Surrogate-model predictions

Formula	Functional	Remark	Ideal work of separation [J/m2]
trigonal La₂O₃(0001) covered by cubic LaPd₃(111)	estimated r2SCAN+rVV10	this method failed a lab check: work of separation	1.07
rhombohedral Bi₄Te₃(101̄4) covered by cubic VTc(111)	estimated r2SCAN+rVV10	this method failed a lab check: work of separation	3.09
C2/c ZnSiO3(100) on Ibam SiS2(100)	estimated r2SCAN+rVV10	-	0.29
monoclinic La₂Si₂O₇(001) covered by cubic HfB₁₂(111)	estimated r2SCAN+rVV10	this method failed a lab check: work of separation	1.33
monoclinic Nb₆C₅(110) covered by cubic Ir(100)	estimated r2SCAN+rVV10	-	4.63
cubic UO₃(110) covered by hexagonal Sc₅Si₃(101̄0)	estimated r2SCAN+rVV10	this method failed a lab check: work of separation	3.22
Fm-3m LaSb(100) on P4/nmm Ba2OTe(001)	estimated r2SCAN+rVV10	this method failed a lab check: work of separation	0.33
Cmcm ScGe(010) on P42/n Zr3Si(100)	estimated r2SCAN+rVV10	-	2.65
cubic KCl(100) covered by orthorhombic K₂PtS₂(001)	estimated r2SCAN+rVV10	-	0.28
Pnma GeS(100) on P63mc CuI(10-10)	estimated r2SCAN+rVV10	-	0.4
cubic Cs₂SnCl₆(111) covered by hexagonal Ti₅Si₃(0001)	estimated r2SCAN+rVV10	this method failed a lab check: work of separation	1.97
Tl(0001) bonded to BiOCl(001)	estimated r2SCAN+rVV10	this method failed a lab check: a work of adhesion's change between two substrates	0.42
tetragonal KN₃(100) covered by hexagonal Ru(101̄0)	estimated r2SCAN+rVV10	this method failed a lab check: work of separation	1.03
hexagonal VB₂(101̄2) covered by monoclinic Nb₂Se(001)	estimated r2SCAN+rVV10	-	2.33
monoclinic Lu₂Si₂O₇(010) covered by cubic Fe₄N(111)	estimated r2SCAN+rVV10	this method failed a lab check: work of separation	1.45
P63/mmc Zr(10-11) on P31c Ge3N4(10-10)	estimated r2SCAN+rVV10	this method failed a lab check: work of separation	4.34
P6/mmm SrAg5(0001) on P63/mmc Ti3Al(0001)	estimated r2SCAN+rVV10	-	2.82
tetragonal HgCdTe₂(100) [zincblende (110)] covered by cubic LaPt₂(111)	estimated r2SCAN+rVV10	this method failed a lab check: work of separation	1.76
monoclinic CuAl(112̄) covered by cubic LaSe(100)	estimated r2SCAN+rVV10	-	1.47
P-62m TaN(11-20) on Fm-3m Pt(100)	estimated r2SCAN+rVV10	-	2.64
Fm-3m ZrB12(100) on Fm-3m NaF(100)	estimated r2SCAN+rVV10	this method failed a lab check: work of separation	0.46
hexagonal Ru(101̄1) covered by hexagonal Tc(101̄0)	estimated r2SCAN+rVV10	-	5.65
cubic Pb(100) covered by orthorhombic SrNbO₃(010)	estimated r2SCAN+rVV10	-	1
tetragonal ZnGa₂Te₄(100) covered by orthorhombic HfGe₂(010)	estimated r2SCAN+rVV10	this method failed a lab check: work of separation	0.89
V(110) bonded to LaInO₃(001)	estimated r2SCAN+rVV10	this method failed a lab check: a work of adhesion's change between two substrates	3.95
hexagonal Zr₂InN(0001) covered by cubic ZrN(100)	estimated r2SCAN+rVV10	-	2.43
Fd-3m HfW2(100) on Pnma Sr2Sn(001)	estimated r2SCAN+rVV10	this method failed a lab check: work of separation	2.12
P213 CoSi(100) on Pm-3m TiIr3(100)	estimated r2SCAN+rVV10	-	4.56
Pna21 CdP2(100) on Pm-3m LaAlO3(110)	estimated r2SCAN+rVV10	-	0.98
tetragonal ZnIn₂Se₄(001) covered by orthorhombic Ir₃Si₄(100)	estimated r2SCAN+rVV10	this method failed a lab check: work of separation	1.45
I4/mcm Ta5Si3(211) on C2/m TaSb2(001)	estimated r2SCAN+rVV10	-	3.57
hexagonal Mg(0001) covered by tetragonal MoSi₂(110)	estimated r2SCAN+rVV10	-	2.15